# Properties predicted by machine learning for known or invented materials (not first-principles results)

ML-HSEsol predicts that Mg2SeS (P3m1, No. 156) (remark: without LO-TO splitting) has a highest optical phonon frequency at Γ of 348 cm^-1.
ML-DFT (r2SCAN) gives Ti2Tl2CdTe2O9 (C2/c, No. 15) (remark: without LO-TO splitting) a highest optical phonon frequency at Γ of 808 cm^-1.
ML-r2SCANh gives MgZnGe2P4 (I-4, No. 82) (remark: without LO-TO splitting) a highest optical phonon frequency at Γ of 408 cm^-1.
ML-DFT (r2SCAN) predicts that BiTa3S6 (P6_3/mcm, No. 193) (remark: without LO-TO splitting) has a highest optical phonon frequency at Γ of 401 cm^-1.
ML-r2SCAN+U predicts that Co2Y2O7 (I4_1/amd, No. 141) (remark: without LO-TO splitting) has a highest optical phonon frequency at Γ of 673 cm^-1.
ML-r2SCAN+U+rVV10 predicts that Sb2SeBr4 (P1, No. 1) (remark: without LO-TO splitting) has a highest optical phonon frequency at Γ of 246 cm^-1.
ML-DFT (r2SCAN) predicts that Y2Al9 (P3, No. 143) (remark: without LO-TO splitting) has a highest optical phonon frequency at Γ of 368 cm^-1.
ML-r2SCAN+rVV10 predicts that Li6Ca2MgBe2ZnSb6 (Ima2) (remark: without LO-TO splitting) has a highest optical phonon frequency at Γ of 472 cm^-1.
ML-hybrid DFT (HSE06) predicts that Cs2Rb8LuAl9Ge10O40 (P-4, No. 81) (remark: without LO-TO splitting) has a highest optical phonon frequency at Γ of 990 cm^-1.
ML-r2SCAN+rVV10 predicts that BaSrCdSb2 (P2_1/c, No. 14) (remark: without LO-TO splitting) has a highest optical phonon frequency at Γ of 161 cm^-1.
ML-hybrid DFT (HSE06) predicts that Na6Mg5Al2Sb2O16 (C2/m, No. 12) (remark: without LO-TO splitting) has a highest optical phonon frequency at Γ of 715 cm^-1.
ML-r2SCAN+U gives CaFe4O6 (Cmcm, No. 63) (remark: without LO-TO splitting) a highest optical phonon frequency at Γ of 644 cm^-1.